- orthorhombic NdGaO3(110)/trigonal IrGe4(10-11): ML-r2SCAN+rVV10 (remark: this method failed a lab check) work of separation per unit area 1.37 J/m2
- Hf2CoPd [C2/m]: ML-r2SCAN predicted VBM–CBM gap 0.00 eV
- MgB2S4 [P42/m]: ML-HSE06 ion-clamped dielectric constant 4.50
- amorphous Hf48Si31Al21 oxynitride with 50% N: ML-r2SCAN (remark: a learned potential made the glass) static relative permittivity 15.3
- Sm9Ga4 [I4/m], (110) surface: ML-r2SCAN surface formation energy 1.07 J/m2
- Na2V4O11 [Cc]: ML-r2SCAN compression modulus 58 GPa
- Sr19Si17.3K2P2O59.7 glass: ML-r2SCAN with HSE06's shift (remark: a learned potential made the glass; this method failed a lab check) predicted E_g (Tauc) 5.88 eV
- AcInGa [P63mc], (10-13) facet: ML-r2SCAN+rVV10 surface formation energy 1.08 J/m2